crystal  space group  functional  imaginary part of the interband dielectric function at 1.25 eV
Ba4Nb2IrPt3O18  Pccm  ML-DFT (r2SCAN)  3.15
tantalum silicide Ta3Si2  No. 127  ML-DFT (r2SCAN)  30.7